Predictions of a model fitted to DFT (not first-principles results):

Compound  Symmetry  Method  Imaginary part of the dielectric constant due to interband transitions at 1.25 eV
Y2Ge9  Pmmn, orthorhombic  ML-r2SCAN  41